formula  symmetry  method  mean sound velocity v_m [km s⁻¹]
Ta₂GaB  P6₃/mmc, hexagonal  ML-DFT-r2SCAN  3.5